These calculated values have been blurred a little, so none is exact

1. HfO2 (Pca21), Y on Hf's site next to interstitial H: approximate HSE06 fixed-charge binding energy (q = 0) 0.49 eV